Ag$_2$SeO$_4$(011) covered by Fe(110) by ML-r²SCAN+rVV10 (remark: this method failed a lab check) => interface separation energy 2.77 J/m²
AlFe$_5$Si$_4$ (space group P2$_1$, monoclinic) by ML-DFT-r2SCAN => bare plasma frequency ω$_{pl}$ 1.53 eV
NiCoFe (space group Cm, monoclinic) by ML-DFT-r2SCAN => bare plasma frequency ω$_{pl}$ 6.50 eV
Sn$_5$Ga$_6$ (space group P6$_3$/mmc, hexagonal) by ML-DFT-r2SCAN => bare plasma frequency ω$_{pl}$ 6.67 eV
β-(Al$_x$Ga$_{1-x}$)$_2$O$_3$ (x = 0.125)–β-Al$_{1.25}$In$_{0.25}$Ga$_{0.5}$O$_3$ heterointerface, pseudomorphic on β-AlGaO$_3$(010) by an ML model of a dielectric-dependent hybrid + spin-orbit coupling (remark: this method failed a lab check) => ΔE$_v$ (β-Al$_{0.25}$Ga$_{1.75}$O$_3$ relative to β-Al$_{1.25}$In$_{0.25}$Ga$_{0.5}$O$_3$) 0.17 eV
InP$_2$(001) slab (space group P4$_3$2$_1$2, tetragonal), from the bulk band edges by ML-DFT-HSE06 => ionisation energy 5.25 eV
amorphous SiO$_2$-ZrO$_2$-B$_2$O$_3$ (molar ratio 70.5:24.2:5.3) by ML-r²SCAN+rVV10 (remark: a learned potential made the glass) => tensile modulus 63 GPa
FeP$_2$(001) covered by SnNb$_2$O$_6$(100), lattice match 2 by ML-r²SCAN+rVV10 (remark: this method failed a lab check) => interface separation energy 0.93 J/m²
Sc7ZrSn2B6N4 (space group P3m1) by ML-DFT-r2SCAN => B$_0$ 166 GPa
RuScLaGe$_2$ (space group I$\bar{4}$m2, tetragonal) by ML-DFT-r2SCAN => modulus of rigidity (G) 50 GPa
TiNd$_2$O$_5$ (space group P2$_1$/c, monoclinic) by ML-r²SCAN and HSE06 => static dielectric constant κ 14.2
Ca$_5$Ge$_3$B$_3$Sb$_2$Br$_9$F$_{22}$ (space group P2$_1$/c, monoclinic) by ML-DFT-HSE06 => estimated E$_g$ 3.33 eV
TaBiLi$_2$O$_6$ (space group Pc, monoclinic) by ML-r²SCAN+rVV10 => E$_f$ -2.18 eV/atom
magnesium orthosilicate (space group Cmme, orthorhombic) by ML-DFT-r2SCAN => optical dielectric constant calculated with r2SCAN 2.90
ZnGa4N5 (space group I-4), (001) surface by ML-DFT-r2SCAN => work function φ 5.55 eV
Zn$_x$Cd$_{1-x}$Se (x = 0.875)–ZnSe heterointerface, pseudomorphic on GaAs(001) by ML-HSE06 + spin-orbit coupling (remark: this method failed a lab check) => ΔE$_c$ (ZnSe relative to Zn$_{0.875}$Cd$_{0.125}$Se) 0.14 eV
BiMoYO(001) slab (space group P4/nmm, tetragonal) by an ML model of the study of adsorption in HSE06+D4 (starting from r²SCAN's structures) => adsorption energy E$_{ads}$ of CO calculated using HSE06 with the D4 dispersion correction -1.09 eV
Al$_4$CdSb$_4$Se (space group C2/m, monoclinic), temperature: 300 by ML-DFT-r2SCAN => average LTC at 300 K excluding isotope scattering, from r2SCAN Boltzmann transport calculations 7.5 W m⁻¹ K⁻¹
PtRh$_2$Y (space group R$\bar{3}$m, rhombohedral) by ML-DFT-r2SCAN => bare plasma frequency ω$_{pl}$ 3.44 eV
Na(110) in contact with anatase-structured TiO$_2$(101) by ML-r²SCAN+rVV10 (remark: this method failed a lab check) => work of interfacial separation per unit area 1.12 J/m²
Be(0001) in contact with Al$_2$SiO$_5$(101) by ML-r²SCAN+rVV10 with HSE06 band edges => n-type Schottky barrier 2.96 eV
Cu$_4$NiAl$_5$ (space group P4/mmm, tetragonal) by ML-DFT-r2SCAN => bare plasma frequency ω$_{pl}$ 6.42 eV
Zn2BeS3 (space group Cc), S vacancy, in the growth that favours it most by ML-r²SCAN+rVV10 with HSE06 band edges (remark: further charges may be stable) => defect formation enthalpy with the Fermi energy at midgap 2.20 eV
film of CdNi on amorphous HfSiO$_4$, interfacial oxygen 7 nm⁻² by ML-DFT-r2SCAN (remark: a learned potential made the glass; this method failed a lab check) => effective work function 5.08 eV